Estimates for ideal, clean interfaces

Q: What does estimated r2SCAN+rVV10 give for Cs(100) [Im-3m] with a BaMoO3(100) [Pm-3m] overlayer?
A: The ideal work of separation is 0.47 J m-2.